According to ML-r2SCAN, Li$_{4}$FeAgB$_{2}$Pb$_{3}$O$_{13}$ (space group I222) has an estimated band gap of 0.5 eV.

According to ML-r2SCAN, Er$_{5}$Si$_{3}$ on top of Si(111), with interfacial Be has an interface energy of 0.5 J/m².

According to ML-HSE06, TlNdSe2 (space group P42nm) has an electronic permittivity of 7.6.

According to ML-HSE06, the (010) facet of CsZnScS$_{3}$ (space group Cmcm) (from the bulk band edges) has an ionization potential of 3.2 eV.